Approximate values from a learned model for real and hypothetical materials (not first-principles results):

- NbVF6 (No. 162): ML-r2SCAN+U+rVV10 shifted to the HSE06 gap refractive index at 589 nm (across c) 2.0
- MgBiGa2O6 (No. 146): ML-r2SCAN shifted to the HSE06 gap refractive index at 589 nm (across c) 2.5
- Tl2SBr2Cl4 (No. 87): ML-r2SCAN+rVV10 shifted to the HSE06 gap refractive index at 589 nm (across c) 2.6
- NbTl2CdI2F6 (No. 139): ML-r2SCAN+rVV10 shifted to the HSE06 gap refractive index at 589 nm (across c) 2.1
- HfNbVAs2O12 (R3c): ML-r2SCAN shifted to the HSE06 gap refractive index at 589 nm (across c) 2.0
- RbZnN3O9 (No. 155): ML-r2SCAN shifted to the HSE06 gap refractive index at 589 nm (across c) 1.7
- KScTe2 (No. 166): ML-r2SCAN+rVV10 shifted to the HSE06 gap refractive index at 589 nm (across c) 3.4
- HgMoF6 (No. 148): ML-r2SCAN+U shifted to the HSE06 gap refractive index at 589 nm (across c) 1.7
- SiSnO3 (No. 99): ML-r2SCAN shifted to the HSE06 gap refractive index at 589 nm (across c) 2.2
- Ni2GaAsO6 (No. 146): ML-r2SCAN+U shifted to the HSE06 gap refractive index at 589 nm (across c) 2.1
- K2GeCl4F2 (No. 139): ML-r2SCAN+rVV10 shifted to the HSE06 gap refractive index at 589 nm (across c) 1.7
- Na6Li3YFe2H18 (P-4): ML-r2SCAN shifted to the HSE06 gap refractive index at 589 nm (across c) 1.8
- NiMgCoF6 (No. 163): ML-r2SCAN+U shifted to the HSE06 gap refractive index at 589 nm (across c) 1.5
- BeIn3Ge2B2F22 (No. 115): ML-r2SCAN shifted to the HSE06 gap refractive index at 589 nm (across c) 1.5
- Ba4CaSi3O11 (No. 166): ML-r2SCAN+U shifted to the HSE06 gap refractive index at 589 nm (across c) 1.8
- Rb2CaBeSb2 (No. 115): ML-r2SCAN+rVV10 shifted to the HSE06 gap refractive index at 589 nm (across c) 3.2
- LaYO3 (No. 143): ML-r2SCAN shifted to the HSE06 gap refractive index at 589 nm (across c) 2.0
- ordered Cd0.5Hg0.5Se (No. 122): ML-r2SCAN shifted to the HSE06 gap refractive index at 589 nm (across c) 2.9
- CsAsP2O8 (No. 147): ML-r2SCAN+U shifted to the HSE06 gap refractive index at 589 nm (across c) 1.6
- SrLa4Cu5O12 (P4/m): ML-r2SCAN shifted to the HSE06 gap refractive index at 589 nm (across c) 2.7
- Sb14MoO24 (No. 87): ML-r2SCAN shifted to the HSE06 gap + spin-orbit coupling refractive index at 589 nm (across c) 2.4
- La15Zr5Ag5Se21S14 (R32): ML-r2SCAN+rVV10 shifted to the HSE06 gap refractive index at 589 nm (across c) 3.2
- LiBr (No. 186): ML-r2SCAN+rVV10 shifted to the HSE06 gap refractive index at 589 nm (across c) 1.7
- Ca6Ga7O16F (No. 122): ML-r2SCAN shifted to the HSE06 gap refractive index at 589 nm (across c) 1.7